## Hf₃NbIn₂C₂ in P3m1
ML-r2SCAN meta-GGA results
compression modulus: 147 GPa

## NiMo₂O₇ in Pc
ML-r2SCAN+U results
compression modulus: 69 GPa